# Values estimated by a neural network for known or invented materials

Task: estimate the ML-r2SCAN meta-GGA result for the (1 1 1) surface plane of Pd-Pt-Al compound Pd2PtAl6 in P4/mmm, no. 123.
Answer: electron work function 4.36 eV

Task: estimate the ML-DFT (PBEsol) result for the (01-18) surface of PaP2 in R-3m.
Answer: electron work function 4.08 eV